Learned estimates of DFT results (not first-principles results)

1. KCuIn2S4 in Pmc21: ML-DFT (r2SCAN) ε(0) 10.2
2. AlIn6Ga2P9 in Cm: ML-DFT (r2SCAN) ε(0) 12.1
3. TiTaO4 in P21/c: ML-r2SCAN+U and HSE06 ε(0) 51.6
4. LiHgPO4 in P-421m: ML-DFT (r2SCAN) ε(0) 8.1
5. CrV3O9 in P21/c: ML-r2SCAN+U and HSE06 ε(0) 8.4
6. Cu2MnHfO4 in C2/m: ML-r2SCAN+U ε(0) 13.1
7. Ag2CdSiTe2Se2 in Fmm2: ML-r2SCAN and r2SCAN+rVV10 ε(0) 11.2
8. Ca4BeAl7O3(BO3)8F in R3: ML-DFT (r2SCAN) ε(0) 5.90
9. ordered AgIn0.5Al0.5O2 in P-3m1: ML-DFT (r2SCAN) ε(0) 9.7
10. V3Ag2I3O16 in P21: ML-DFT (r2SCAN) ε(0) 16.1
11. Ba2ScTaO6 in P21/c: ML-DFT (r2SCAN) ε(0) 39.8
12. Bi24Sb2O41 in P222: ML-r2SCAN and HSE06 ε(0) 50.8
13. Cs4USbAsO10 in R3m: ML-DFT (r2SCAN) ε(0) 10.9
14. PdSO4 in C2/c: ML-DFT (r2SCAN) ε(0) 5.34
15. CaSi2O5 in Pbam: ML-DFT (r2SCAN) ε(0) 9.5
16. FeNbO4 in P21/c: ML-DFT (r2SCAN) ε(0) 104
17. SrAl2Se4 in Fddd: ML-r2SCANh ε(0) 8.5
18. ZnAl4As4Se in R3m: ML-DFT (r2SCAN) ε(0) 10.4
19. Ca4Ga6O12Te in I-43m: ML-DFT (r2SCAN) ε(0) 8.8
20. Tm3LuS6 in Ia-3: ML-r2SCAN and r2SCAN+rVV10 ε(0) 12.3
21. MnBe3AlV4Se12 in R3m: ML-DFT (r2SCAN) ε(0) 11.6
22. Ga10Si7SnHgO32 in C2: ML-DFT (r2SCAN) ε(0) 9.1
23. La4Pt3O12 in R-3: ML-DFT (PBEsol) ε(0) 22.1
24. Mg2ZnGe4Mo2O15 in P2/c: ML-r2SCAN0 ε(0) 10.8